Estimated by a model fitted to DFT

Compound & Theory & Remark & Work per unit area to separate the interface into two free surfaces [J/m^2] \\
\hline
CoPt(101) (P4/mmm) on top of Ca$_2$V$_2$O$_7$(100) (P$\bar{1}$) & ML-r²SCAN+rVV10 & this method failed a lab check: work of separation & 1.06 \\